Estimates, from a fitted model

Columns: ML-estimated highest zone-center phonon frequency [cm⁻¹]; ML-estimated compression modulus [GPa]; ML-estimated mean atomic volume [Å^3]; ML-estimated melting point [kelvin]
Ba3TlAgTe4: 143 31 36.3 1337
Ti3Nb2AgSe12: 325 46 21.9 1292
CaB12 [Fm-3m, #225]: 1095 200 8.19 2245
Sm3NbO7: 822 130 13.92 2320
NaLa2HO3: 983 79 14.68 1577
InSbS2: 312 44 24.9 1021
Hf0.31Zr0.69SiO4: 1024 230 10.95 2189
Rb3AlInAs3: 365 23 32.2 1092
GdCr3(RhO3)4: 704 220 10.35 1865
LuGaHg3Bi6O15: 714 69 15.66 1126
RbNa2FeF5: 494 47 14.61 994
H2Ge: 2255 10 14.25 289
BaLiFeO3: 719 80 14.19 1599
Ag3As: 164 90 17.70 915
Ca3Al5Co3O15: 826 170 10.12 1947
Bi2PbO4 [Pnma, #62]: 596 34 17.94 1090